Cl$_{9}$Eu$_{4}$I$_{3}$Li$_{4}$ (P$\bar{1}$)
functional: ML-r2SCAN+rVV10
predicted bandgap: 1.18 eV

BiLiO$_{4}$Ti (P2$_{1}$/c)
functional: ML-r2SCAN+rVV10
predicted bandgap: 2.86 eV